Calculated results with some random noise added

Crystal; Space group; System; Functional; Remark; Result
monoclinic HfO2; -; C_O-F_O complex; approximate HSE06; -; binding energy (attraction positive) for C_O(+1) + F_O(+1) → C_O–F_O(+2) 0 eV
4H-SiC; P63mc; Mg on Si's site next to interstitial H; approximate HSE06; -; transition level above valence band (0/-1) 0.87 eV
α-quartz SiO2; -; C_O-Hf_Si complex; approximate HSE06; "C_O–Hf_Si(+4) can rearrange into a lower defect; C_O–Hf_Si(+4) has rearranged away from the named sites; C_O–Hf_Si(+4) may not be converged; C_O–Hf_Si(+3) has rearranged away from the named sites; C_O–Hf_Si(+3) may not be converged; the host may rearrange around C_O–Hf_Si(+3); the host may rearrange around C_O–Hf_Si(+4)"; +4/+3 charge-state transition energy above the VBM 0.54 eV